At the ML-r²SCAN level, Cu and Se on each other's sites in CuSe2 [Pa-3] (charge: 0) shows an energy to exchange two nearby atoms of 1.87 eV.

According to ML-r2SCAN+rVV10 with HSE06 band edges, lithium in an interstitial position in TiS2 [P-3m1] (defect formation energy minimized over growth conditions) (remark: further charges may be stable) has a formation energy with Fermi level in mid gap of -0.03 eV.

According to ML-r2SCAN+rVV10, a bilayer of NbS3 (remark: this method failed a lab check) has a work of separation of 0.337 J/m².

At the ML-r2SCAN with HSE06 band edges level, interstitial strontium in Zn3Mg2Sr4N6 [P21] (remark: further charges may be stable) shows a transition level above valence band (+1/0) of 2.09 eV.

According to ML-r2SCAN+rVV10, Zr-Nb-Si-N glass (26 at.% Nb, 19 at.% Si and 12 at.% N, balance Zr, density 2.850 g/cm³) (remark: a learned potential made the glass) has a formation energy of -0.45 eV/atom.

At the ML-r2SCAN+rVV10 level, the (1 1 2) face of GaIrSm [Pnma] shows a surface energy of 1.53 J/m2.

According to ML-r2SCAN and HSE06, YbTlO2 [R-3m] has a static dielectric constant of 26.2.

According to ML-r2SCAN+rVV10 with HSE06 band edges, ML MoTe2 contacted by Al(110) (remark: this method failed a lab check) has an electron barrier of 0.45 eV.

According to ML-r2SCAN+rVV10, monolayer WSi2N4 on ZrN(100) has a unrelaxed work of separation of 0.61 J/m².

According to ML-HSE06, VPdBaO5 [P-1] has an estimated band gap of 1.50 eV.

At the ML-PBEsol level, Sn4Nb9Sb4 [P63cm] shows a shear modulus of 65 GPa.

According to ML-r²SCAN, the (1 0 3) face of Ga9TiSc2 [P4/mmm] has a work function of 4.19 eV.

At the ML-r2SCAN+rVV10 level, the trigonal MgCl2(0001)/cubic BaS(100) interface (remark: this method failed a lab check) shows a work of separation of 0.22 J/m².

According to ML-r2SCAN+rVV10, zirconium magnesium bismuth aluminum oxide glass (Zr0.65Mg0.19Bi0.09Al0.07O1.73) (remark: a learned potential made the glass) has a Young's modulus of 127 GPa.

According to ML-r²SCAN, the Ti_Zr + Zr_Ti antisite pair in TiZr3Sr4O12 [I4mm] (charge: 0) has an energy to exchange two nearby atoms of -0.21 eV.

According to ML-r2SCAN+rVV10, As-Sb-Se-S glass (24 at.% Sb, 23 at.% Se and 22 at.% S, balance As) (remark: a learned potential made the glass) has a density of 4.55 g/cm³.